Crystal; Method; Φ_Bn [eV]
TiN (001) coating on wolframite-structured InTaO4 (010); ML-r²SCAN+rVV10 with HSE06 band edges; 1.1
Ni(111) on PbWO4(101) (scheelite structure); ML-r²SCAN+rVV10 with HSE06 band edges; 2.0
RuAl (110) coating on M′-fergusonite-structured YTaO4 (010); ML-r²SCAN+rVV10 with HSE06 band edges; 1.2
CuAu (101) coating on rock salt-structured BaO (001); ML-r²SCAN+rVV10 with HSE06 band edges; 2.0
Ni(001) on Na2O(111) (antifluorite structure); ML-r²SCAN+rVV10 with HSE06 band edges; 2.5
Bi(0001) on YF3(111) (β-YF3 structure); ML-r²SCAN+rVV10 with HSE06 band edges; 4.2
CuAu (101) coating on wurtzite-structured GaN (10−10); ML-r²SCAN+rVV10 with HSE06 band edges; 1.6
TiN(001) on Nb2O5(100) (B-type pentoxide structure); ML-r²SCAN+rVV10 with HSE06 band edges; 0.4
Cu3Au (111) coating on orthorhombic perovskite-structured SrHfO3 (001); ML-r²SCAN+rVV10 with HSE06 band edges; 2.3
Co (0001) coating on rutile-structured SnO2 (100); ML-r²SCAN+rVV10 with HSE06 band edges; -0.2
Cr (110) coating on fluorite-structured ThO2 (111); ML-r²SCAN+rVV10 with HSE06 band edges; 1.7
Sb (0001) coating on rhombohedral trifluoride-structured AlF3 (01−12); ML-r²SCAN+rVV10 with HSE06 band edges; 1.8
Al (001) coating on X1 oxyorthosilicate-structured La2SiO5 (100); ML-r²SCAN+rVV10 with HSE06 band edges; 2.0
Mo (110) coating on orthorhombic perovskite-structured LaScO3 (010); ML-r²SCAN+rVV10 with HSE06 band edges; 2.3
Co(0001) on HfO2(−111) (baddeleyite structure); ML-r²SCAN+rVV10 with HSE06 band edges; 2.1
Rh(111) on In2O3(110) (bixbyite structure); ML-r²SCAN+rVV10 with HSE06 band edges; 0.1
Tl (0001) coating on Zr-terminated orthorhombic perovskite-structured SrZrO3 (010); ML-r²SCAN+rVV10 with HSE06 band edges; 1.7
NiAl (110) coating on Ti-terminated tetragonal perovskite-structured PbTiO3 (100); ML-r²SCAN+rVV10 with HSE06 band edges; 0.6
TiN (001) coating on HfO2 (110) (polar orthorhombic hafnia type); ML-r²SCAN+rVV10 with HSE06 band edges; 2.0
Sb(0001) on CaF2(111) (fluorite structure); ML-r²SCAN+rVV10 with HSE06 band edges; 4.3
Sb (0001) coating on orthorhombic perovskite-structured NaTaO3 (010); ML-r²SCAN+rVV10 with HSE06 band edges; 1.4
Ta (110) coating on fluorite-structured CeO2 (111); ML-r²SCAN+rVV10 with HSE06 band edges; 0.7
AgMg (110) coating on orthorhombic perovskite-structured LaScO3 (100); ML-r²SCAN+rVV10 with HSE06 band edges; 1.9
Pd(111) on HfO2(101) (tetragonal zirconia structure); ML-r²SCAN+rVV10 with HSE06 band edges; 3.0